Crystal & Space group & Case & Functional & Remark & Result \\
\hline
crystalline Lu$_{3}$CuC$_{4}$/a-Al$_{2}$O$_{3}$ interface, interfacial oxygen 4.5 nm⁻² & - & - & ML-r2SCAN & a learned potential made the glass & rigid work of separation 3.01 J/m² \\
monoclinic SnPt$_{2}$S$_{6}$(0 0 1) surface & C2/m & from the bulk band edges & ML-r²SCAN+rVV10 & - & ionisation energy 6.21 eV \\
WSb2O6 & Pc & - & ML-HSE06 & - & estimated band-gap energy 2.77 eV \\
AgInZrTe2Se & P4/nmm & - & ML-r²SCAN+rVV10 & - & heat of formation -0.66 eV per atom \\
rhombohedral ScSi$_{2}$Rh$_{4}$Zn & R-3m & - & ML-r2SCAN & - & estimated band-gap energy 0.00 eV \\
RhIn/CdSe(000-1) interface & - & - & ML-r²SCAN with HSE06 band edges & this method failed a lab check & n-type SBH 0.13 eV \\
tetragonal Zn$_{2}$AuRh(1 1 0) surface & P4/mmm & - & ML-PBEsol & - & E$_{vac}$ − E$_{F}$ 4.76 eV \\
Hf$_{2}$Ni/BP(001) interface & - & - & ML-r2SCAN & - & interfacial energy 0.44 J/m² \\
hexagonal TaB$_{2}$(10-11)/spinel Mg$_{2}$GeO$_{4}$(110), coincidence cell 2 & - & - & ML-r²SCAN+rVV10 with HSE06 band edges & this method failed a lab check & n-type SBH 1.55 eV \\
tetragonal Pd$_{2}$BaAs$_{2}$ & I4/mmm & - & ML-r2SCAN & without LO-TO splitting & highest-frequency Γ mode without LO–TO splitting 194 cm-1 \\
melt-quenched amorphous Al$_{5}$As$_{24}$Ga$_{10}$S$_{33}$Se$_{28}$ & - & - & an ML model of a learned potential & - & density (d) 3.67 g/cc \\
rhombohedral Ca$_{3}$Ge$_{3}$TeO$_{11}$ & R-3m & - & ML-HSE06 & - & high-frequency dielectric constant ε$_{∞}$ 3.83 \\
monoclinic CrLaF$_{7}$ & P2$_{1}$/c & - & ML-HSE06 & - & estimated band-gap energy 3.20 eV \\
triclinic IrAgSr$_{2}$O$_{6}$(0 2 -1) surface & P-1 & from the bulk band edges & ML-HSE06 & - & ionisation energy 6.22 eV \\
melt-quenched amorphous Si$_{0.5}$Ti$_{0.5}$O$_{2}$ & - & - & ML-r²SCAN+rVV10 & a learned potential made the glass & mass per unit volume 2.87 g/cc \\
Pt$_{5}$Ga$_{3}$/GaSb(110) interface & - & - & ML-r2SCAN & - & interfacial energy 0.31 J/m² \\
amorphous Al76Ta12Si12 oxide & - & - & ML-HSE06 & a learned potential made the glass & estimated E$_{g}$ including tail states 5.21 eV \\
amorphous Sb21As10Se69 & - & - & ML-r²SCAN+D3 & a learned potential made the glass & estimated E$_{g}$ excluding tail states 1.18 eV \\
melt-quenched amorphous Sr$_{0.5}$Si$_{0.39}$Al$_{0.11}$O$_{1.445}$ & - & - & ML-r2SCAN & a learned potential made the glass & energy of formation per atom -3.18 eV per atom \\
Cu3Al on amorphous Al2O3 with 7 O/nm² between them & - & - & ML-r2SCAN & a learned potential made the glass & rigid work of separation 3.45 J/m² \\
tetragonal WFeO$_{4}$F & P4/nmm & - & ML-r²SCAN+U & - & estimated band-gap energy 2.81 eV \\
W(110)–single-layer MoS$_{2}$ interface & - & - & ML-r²SCAN+rVV10 with HSE06 band edges & this method failed a lab check & n-type SBH 0.79 eV \\
TaNiAl & Cmcm & neutral Ni vacancy, Ni-rich & ML-r2SCAN & - & defect formation energy 2.38 eV \\
CaBi6V4O20 & P-1 & Zn on Ca's site & ML-HSE06 & further charges may be stable & donor level (0/+) above E$_{v}$ 0.57 eV \\